Properties predicted by machine learning for known or invented materials (not calculations).

Task: estimate the ML-r2SCAN meta-GGA result for the (001) surface of C13H14Cl2N2Pb (space group P21/m).
Answer: ionisation energy 5.82 eV

Task: estimate the ML-r2SCAN meta-GGA result for the (0001) facet of Mn3NiO9Ti (space group #148).
Answer: ionisation energy 6.40 eV

Task: estimate the ML-r2SCAN meta-GGA result for the (011) facet of BiInRb2Se4 (space group #13).
Answer: ionisation energy 4.56 eV

Task: estimate the ML-r2SCAN+rVV10 result for the (331) facet of AsCsF6Rb2 (space group #225).
Answer: ionisation energy 5.28 eV

Q: What does ML-r2SCAN+rVV10 give for the (11-22) surface of RbBaBiBr6 (space group P-31c)?
A: The ionisation energy is 6.60 eV.

Q: What does ML-r2SCAN meta-GGA give for the (100) facet of FeGaO4Zn (space group #12)?
A: The ionisation energy is 5.64 eV.

Q: What does ML-r2SCAN+D4 give for the (100) facet of AgCl6TcTl (space group #8)?
A: The ionisation energy is 6.35 eV.

Q: What does ML-r2SCAN meta-GGA give for the (101) facet of In4MgTe7 (space group #5)?
A: The ionisation energy is 5.58 eV.

Task: estimate the ML-r2SCAN+rVV10 result for the (0001) facet of In2Mg2S4Te (space group #164).
Answer: ionisation energy 4.53 eV

Q: What does ML-r2SCAN meta-GGA give for the (10-10) facet of Ca3IrLiO9Ru (space group #186)?
A: The ionisation energy is 4.75 eV.

Task: estimate the ML-r2SCAN+U+rVV10 result for the (10-11) facet of AlF6H3 (space group #148).
Answer: ionisation energy 9.75 eV

Q: What does ML-DFT (PBEsol) give for the (110) surface of Ta4Ru5Se5 (space group I-4)?
A: The ionisation energy is 4.36 eV.

Task: estimate the ML-r2SCAN meta-GGA result for the (110) surface of MnAl2Te4 (space group Fd-3m).
Answer: ionisation energy 5.31 eV

Q: What does ML-r2SCAN+U give for the (10-2) surface of Li2NiS(PO4)2 (space group P21/m)?
A: The ionisation energy is 6.75 eV.

Task: estimate the ML-r2SCAN meta-GGA result for the (001) surface of C13H11NO (space group P-1).
Answer: ionisation energy 5.10 eV

Task: estimate the ML-r2SCAN+rVV10 result for the (401) facet of Bi3LiO8 (space group #12).
Answer: ionisation energy 7.51 eV

Task: estimate the ML-r2SCAN meta-GGA result for the (110) surface of LiScCr2O8 (space group I-4m2).
Answer: ionisation energy 8.26 eV

Q: What does ML-r2SCAN+rVV10 give for the (110) facet of BF7S (space group #195)?
A: The ionisation energy is 9.25 eV.

Task: estimate the ML-r2SCAN+rVV10 result for the (40-3) facet of I6MgPb2 (space group #12).
Answer: ionisation energy 6.41 eV

Task: estimate the ML-r2SCAN meta-GGA result for the (110) facet of CdFLiTe (space group #51).
Answer: ionisation energy 5.36 eV

Task: estimate the ML-r2SCAN+rVV10 result for the (10-1) facet of C17H15IO2S (space group #7).
Answer: ionisation energy 5.20 eV

Q: What does ML-r2SCAN+rVV10 give for the (20-21) facet of Ag2MgTe2 (space group #164)?
A: The ionisation energy is 5.07 eV.

Q: What does ML-r2SCAN meta-GGA give for the (100) facet of GeHgNa2S4 (space group #82)?
A: The ionisation energy is 6.14 eV.

Q: What does ML-r2SCAN+rVV10 give for the (40-3) facet of Br3F10GeO2V (space group #5)?
A: The ionisation energy is 8.28 eV.

Task: estimate the ML-r2SCAN meta-GGA result for the (001) facet of AlGaMgO6Sn (space group #33).
Answer: ionisation energy 7.04 eV

Q: What does ML-r2SCAN+rVV10 give for the (102) facet of GaPTe (space group #62)?
A: The ionisation energy is 5.05 eV.

Q: What does ML-r2SCAN+rVV10 give for the (001) surface of K3HfNb2SbO11 (space group P21/c)?
A: The ionisation energy is 5.44 eV.

Q: What does ML-r2SCAN+rVV10 give for the (100) facet of BeMg2Sb2 (space group #72)?
A: The ionisation energy is 4.32 eV.

Task: estimate the ML-r2SCAN meta-GGA result for the (111) facet of O2Zr (space group #225).
Answer: ionisation energy 7.13 eV

Task: estimate the ML-r2SCAN+rVV10 result for the (001) facet of O24Sm2Sr21 (space group #10) (remark: 4f levels left out).
Answer: ionisation energy 3.86 eV

Task: estimate the ML-r2SCAN meta-GGA result for the (0001) surface of VAlSi14C16 (space group P3m1).
Answer: ionisation energy 4.78 eV

Task: estimate the ML-r2SCAN+rVV10 result for the (01-18) facet of BaClNSr (space group #166).
Answer: ionisation energy 2.66 eV